Machine-learning estimates, not calculations

Within ML-estimated r²SCAN+rVV10, Fe(110) on Sn-ended SrSnO3(010) (orthorhombic perovskite structure) (remark: this method failed a lab check: a work of adhesion's change between two substrates) is found to have a work of separation of 2.54 J/m².
Cu2ZnSiS4(010) (Pmn2_1) with a Dy(0001) (P6_3/mmc) overlayer was studied in ML-estimated r²SCAN+rVV10 (remark: this method failed a lab check: work of separation), where its work of separation equals 1.92 J/m².
Within ML-estimated r²SCAN+rVV10, Fe(110) on B-ended ScB2(11−21) (aluminium diboride structure) (remark: this method has passed no lab check, and failed one on pairs that react) is found to have a work of separation of 4.66 J/m².
Pb(100) (Fm-3m) with a LaCuO3(01-12) (R-3c) overlayer was studied in ML-estimated r²SCAN+rVV10, where its work of separation equals 2.42 J/m².
Na2S(111) (Fm-3m) with a ZrB2(10-11) (P6/mmm) overlayer was studied in ML-estimated r²SCAN+rVV10 (remark: this method failed a lab check: work of separation), where its work of separation equals 0.59 J/m².
a film of Ti(0001) on M′-fergusonite-structured YTaO4(−111) was studied in ML-estimated r²SCAN+rVV10 (remark: this method failed a lab check: a work of adhesion's change between two substrates), where its work of separation equals 2.45 J/m².
BaZrN2(001) (P4/nmm) with a Ni3Se2(10-11) (R32) overlayer was studied in ML-estimated r²SCAN+rVV10 (remark: this method failed a lab check: work of separation), where its work of separation equals 1.32 J/m².
Im-3m Fe(110) on Fm-3m K2SiF6(110) was studied in ML-estimated r²SCAN+rVV10 (remark: this method failed a lab check: work of separation), where its work of separation equals 0.4 J/m².
Within ML-estimated r²SCAN+rVV10, ScSi(010) (Cmcm) with a Co2MnAl(110) (Fm-3m) overlayer is found to have a work of separation of 3.04 J/m².
Within ML-estimated r²SCAN+rVV10, PtCoO2(01-12) (R-3m) with a NbSe3(10-1) (P2_1/m) overlayer is found to have a work of separation of 0.63 J/m².
Within ML-estimated r²SCAN+rVV10, SiC(110) (F-43m) with a BaPbO3(121) (Imma) overlayer is found to have a work of separation of 2.63 J/m².
Within ML-estimated r²SCAN+rVV10, a film of Pt(001) on N-ended TaN(10−12) (tungsten carbide type) (remark: this method has passed no lab check, and failed one on pairs that react) is found to have a work of separation of 2.64 J/m².